At the ML-r2SCAN+rVV10 and r2SCAN level, K$_8$H$_3$Br$_4$Cl [R-3m] shows an electron polaron binding of 121 meV.